Estimates, from a fitted model

# ML-estimated bulk modulus [GPa]; ML-estimated thermal conductivity [W/(m K)]; ML-estimated enthalpy of formation [eV/atom]; ML-estimated average atomic volume [Å³ per atom]; ML-estimated coefficient of linear thermal expansion [10⁻⁶/K]
Na₃LuF₆ = 47.4, 2.91, -3.57, 13.70, 25.8
MnGaSn₂ = 63, 10.2, -0.13, 20.6, 18.3
Eu₀.₈Gd₀.₂B₁₂ = 189, 22.3, -0.33, 8.44, 5.2
Mn₂Ge = 82, 7.0, -0.18, 13.61, 17.3
Ho4C2O9 = 128, 2.71, -3.16, 12.40, 9.8
Ru0.7Pd0.3 = 267, 72, 0.04, 13.90, 8.2
P42/mnm CrNb0.9Ta0.1O4 = 179, 3.87, -2.69, 10.84, 5.4
MnGe₃Te₄ = 38.3, 1.32, -0.25, 26.7, 15.9
P6₃/mmc Zr₃SiC₂ = 174, 28.0, -1.01, 14.82, 7.8
R3m Bi₃SeI = 34.6, 0.52, -0.22, 33.6, 18.6
Sn(Ti₃S₄)₂ = 84, 1.71, -1.47, 17.72, 13.5
P2₁/c SmI₃O₉ = 44.8, 1.12, -1.06, 15.56, 22.6
Ga₀.₅₂LaMn₀.₄₈O₃ = 162, 3.00, -3.03, 12.04, 10.5
Pm-3m Y₀.₂Zr₀.₄F₃.₈ = 17.4, 1.44, -2.60, 15.73, 21.0
C₃W = 350, 114, -0.02, 8.85, 3.4
Eu2C3 = 70, 4.19, -0.27, 16.93, 14.5